# Properties predicted by machine learning for known or invented materials

Re8Te9Se3S4 (P-1) | ML-HSE06 | predicted band gap E_g 0.86 eV
CoMg₁₉O₂₀ (P4/mmm, #123) | ML-HSE06 | predicted band gap E_g 4.78 eV
AuRb₂Sb (Cmcm, #63) | ML-HSE06 | predicted band gap E_g 1.57 eV
MnBaPI (I4, #79) | ML-GW (G0W0@r2SCAN) | predicted band gap E_g 2.13 eV
K4InNp3S8 (Pmmn) | ML-HSE06 | predicted band gap E_g 1.03 eV
CsZnCd2As5 (P4/nmm) | ML-HSE06 | predicted band gap E_g 0.98 eV
InSr₂O₃F (P4/nmm, #129) | ML-HSE06 | predicted band gap E_g 3.59 eV
Li₈Cr₄UO₂₄N₂ (P-1, #2) | ML-HSE06 | predicted band gap E_g 3.86 eV
Zr₃InN₄ (R-3m, #166) | ML-HSE06 | predicted band gap E_g 0.00 eV
Tm4Si2Te3S6 (P21/m) | ML-HSE06 (remark: 4f levels left out) | predicted band gap E_g 1.65 eV
SrZr₄P₆O₂₄ (R-3, #148) | ML-HSE06 | predicted band gap E_g 6.48 eV
Sr₃Ba₉At₂I₆O₈ (P-1, #2) | ML-HSE06 | predicted band gap E_g 3.95 eV
C6Ag6S5 (P21/c) | ML-HSE06 | predicted band gap E_g 1.81 eV
MnAsTi₂O₆ (P1, #1) | ML-HSE06 | predicted band gap E_g 2.19 eV
Sr₃PBr₃ (I4₁32, #214) | ML-HSE06 | predicted band gap E_g 2.79 eV
PdPS₄ (P-1, #2) | ML-HSE06 | predicted band gap E_g 1.48 eV
CaRbPS₄ (P2₁/m, #11) | ML-HSE06 | predicted band gap E_g 3.65 eV
Ni₂SrP₂ (I4/mmm, #139) | ML-HSE06 | predicted band gap E_g 0.00 eV
Zn₂Si₂AsP₃ (C2, #5) | ML-GW (G0W0@r2SCAN) | predicted band gap E_g 2.07 eV
Li₅Al₃Si₅Sn₅B₂N₂₀ (Pmm2, #25) | ML-G0W0 with spin-orbit coupling | predicted band gap E_g 3.54 eV
H₂₉C₁₅BrN₁₆O₉ (P-1, #2) | ML-HSE06 | predicted band gap E_g 4.11 eV
CoMn₃Ca₂Sb₂N₂ (I4mm, #107) | ML-HSE06 | predicted band gap E_g 0.00 eV
CaRb₃H₅ (Amm2, #38) | ML-HSE06 | predicted band gap E_g 3.93 eV
ZrCaN₂ (P4₂/m, #84) | ML-DD-r2SCANH with spin-orbit coupling | predicted band gap E_g 2.62 eV